Properties predicted by machine learning for materials that may not exist (not simulated directly):

According to ML-r²SCAN, monoclinic In5P3Te3 (space group Cm) has a theoretical minimum κL of 0.46 W/(m·K).

According to ML-r²SCAN, monoclinic Ba2HgTeSe3S (space group Cm) has a C13 of 23 GPa.

At the ML-r2SCAN+U shifted to the HSE06 gap level, monoclinic CuNi2(PO4)2 (space group P21/c) shows a direct absorption onset at α = 10 μm⁻¹ of 4.4 eV.

At the ML-r²SCAN level, monoclinic CoCu2NiPd5Au5 (space group C2) shows a ρλ product along the best axis of 13 ×10⁻¹⁶ Ω m².

According to ML-r²SCAN, tetragonal SrPu2Sn2 (space group I4/mmm) has a product of electrical resistivity ρ and carrier mean free path λ of 81 ×10⁻¹⁶ Ω m².

At the ML-r2SCAN+rVV10 with HSE06 band edges level, Sr2Ta2O7(010) covered by Mo2N(001) (remark: this method failed a lab check) shows a Schottky barrier height for holes of 4.4 eV.

At the ML-r²SCAN level, ScAgCu11 (space group C2/m) shows a minimum unscreened plasma energy over polarizations of 4.7 eV.

According to ML-r2SCAN+rVV10, tetragonal ordered YInSn1.5Ge0.5As2 (space group P4mm) has a longitudinal sound velocity vL of 4.1 km/s.